Machine-learning estimates, not calculations

1. HfZrO4 [Pc], Y_Hf substitutional defect and one Zn atom in place of a host Hf atom side by side, an ordered alloy: ML-HSE06 (remark: shallow levels aren't counted) charge transition level (-1/-3) below the conduction band minimum 4.08 eV
2. wurtzite AlN, Fe replacing an Al atom beside Ag at an Al site: estimated HSE06 (remark: shallow levels aren't counted) transition level below conduction band (-1/-2) 3.23 eV
3. monoclinic ZrO2 [P21/c], interstitial N as a nearest neighbour of W at a site normally held by Zr: surrogate HSE06 (remark: shallow levels aren't counted) E_C − ε(0/-1) 1.5 eV
4. monoclinic HfO2, Nb on Hf's site next to interstitial Cu: ML-HSE06 (remark: shallow levels aren't counted) ε(+2/+1) measured down from the conduction band edge 2.26 eV